Estimates, from a fitted model

Columns: ML-estimated elastic constant C44 [GPa]; ML-estimated room-temperature thermal conductivity [W/mK]; ML-estimated formation energy [eV per atom]; ML-estimated Debye temperature [K]; ML-estimated incompressibility [GPa]
Hf₀.₄₂Ti₀.₅₈N (No. 225): 162, 43.4, -1.9, 599, 280
Ti₀.₉₆Nb₀.₀₄C₀.₉₁: 180, 39.1, -1.0, 911, 240
SW2O6: 26.0, 3.77, -1.8, 277, 55
GdIr₂Cu₂C: 44.6, 11.6, -0.33, 264, 180
Sn₀.₉Rh₀.₁: 23.1, 13.6, -0.21, 191, 60
Ca0.03Y0.97Pd2: 53, 22.0, -0.9, 266, 120
PbS2: 30.4, 1.46, -0.36, 206, 56
GaCo₃: 91, 31.8, -0.17, 368, 180
BrN (No. 139): 3.44, 2.08, 0.23, 117, 7.7
ClN₃: 3.11, 2.60, 0.56, 184, 7.1
Pd₀.₉₅Y₀.₀₅ (No. 225): 70, 45.1, -0.14, 279, 180
Mg₀.₉₉Mn₀.₀₁O₂H₂: 21.8, 15.7, -1.9, 576, 41
CsRbCl₂: 5.6, 0.92, -2.3, 165, 17
LaO₂ (No. 225): 56, 8.5, -3.2, 418, 150
In₀.₀₂Kr₀.₉₈: 2.56, 2.82, -0.9, 73.8, 3.8
Rb6CdCO5: 8.9, 0.75, -1.5, 195, 31
K₂Br₆S: 9.4, 0.71, -0.9, 150, 16
ScNbGa3Ru: 69, 14.6, -0.58, 342, 140
PrTl₂.₈₆Te₀.₁₄: 25.3, 16.0, -0.45, 149, 51
Ta₀.₉₇Re₀.₀₃: 83, 38.2, -0.04, 263, 200
V₀.₉₅Cr₀.₀₅: 34.4, 28.4, -0.03, 400, 170
TiS₀.₂B₁.₇₇: 200, 43.8, -1.1, 987, 220
Na11Nb3Pb2O17: 46.1, 1.47, -2.1, 401, 76
NiN₀.₂K₀.₈: 7.1, 8.3, -0.01, 216, 31
Ag₂MnIn: 52, 41.2, -0.06, 195, 80
PCu: 49.0, 18.0, -0.13, 346, 100
BeRh: 142, 124, -0.59, 538, 220
BeOsCl₆: 7.7, 1.65, -1.0, 167, 12
Fe₆Ni₃Pd₄: 103, 79, -0.09, 359, 180
LiTaWO5: 74, 3.79, -2.6, 431, 150
In2Se0.18O2.82: 62, 6.3, -1.9, 390, 160
CaAl₂P₂O₇: 20.3, 2.86, -3.1, 478, 69